A fitted model's guesses for possibly hypothetical materials (not simulated directly)

Hf3Co7O14 (Cc) / ML-r²SCAN+U and HSE06 / static permittivity: 14.0
C12H14N4S2 (P-1) / ML-r2SCAN meta-GGA / static permittivity: 4.14
BaLi2GeS4 (P3121) / ML-r2SCAN meta-GGA / static permittivity: 8.8
Mn4SbMoO9 (P41) / ML-r²SCAN+U and HSE06 / static permittivity: 16.3
KScS2 (R-3m) / ML-r²SCAN and r²SCAN+rVV10 / static permittivity: 12.4
PtSnSe (P213) / ML-r²SCAN and r²SCAN+rVV10 / static permittivity: 28.1
BaHfNiTe3O12 (Pmn21) / ML-r²SCAN+U / static permittivity: 15.9
Ga4Ge2TeS7 (P21/m) / ML-r²SCAN and r²SCAN+rVV10 / static permittivity: 12.7
YLu2Sc3O9 (P-1) / ML-r2SCAN meta-GGA / static permittivity: 19.1
RbTlAg4SbAsS8 (P-1) / ML-r2SCAN meta-GGA / static permittivity: 14.9
Fr2ThNpAgO7 (P21/c) / ML-PBE0 / static permittivity: 13.7
BeHfN2 (P3m1) / ML-r²SCAN and HSE06 / static permittivity: 28.4